Zr3Sn (Pm-3n), (100) face / ML-BEEF-vdW, on RPBE's structures / adsorption energy ΔE_H calculated with the BEEF-vdW functional -1.00 eV
Ca3TiB16Mo4 (P21/m), (100) face / an ML model of the study of adsorption in HSE06+D4 (starting from r2SCAN's structures) / hydrogen adsorption energy E_ads at the HSE06-D4 level -1.37 eV
FeIr4Ni7 (P-1), (001) surface / ML-RPBE / H adsorption energy (RPBE) -0.44 eV
TaRh3 (Pm-3m), (111) surface / an ML model of the study of adsorption in HSE06+D4 (starting from r2SCAN's structures) / nitrogen adsorption energy E_ads at the HSE06-D4 level -0.86 eV
La2Ir3Si (R-3m), (01-12) surface / ML-RPBE / adsorption energy of HCOO calculated with the RPBE functional -2.65 eV
Ta2W2C3 (I4/mmm), (001) face / ML-DFT-r2SCAN / OOH adsorption energy (r2SCAN) 2.69 eV
YIr3Si2 (P6/mmm), (11-23) face / ML-RPBE / O adsorption energy (RPBE) -0.79 eV
Re20IrOs3 (I4/mmm), (101) face / ML-RPBE / adsorption energy of CO calculated with the RPBE functional -1.96 eV
MnZn2Ga2P4 (R3m), (01-15) face / an ML model of the study of adsorption in HSE06+D4 (starting from r2SCAN+rVV10's structures) / oxygen adsorption energy E_ads at the HSE06-D4 level 0.14 eV
Mo2FeSi2 (P4/mbm), (100) face / ML-DFT-r2SCAN / C adsorption energy (r2SCAN) 1.78 eV
Pd2GaAu (R3m), (0001) surface / ML-RPBE / H adsorption energy (RPBE) 0.26 eV
RuCo3S2 (Fmm2), (131) face / ML-RPBE / adsorption energy of OH calculated with the RPBE functional 0.03 eV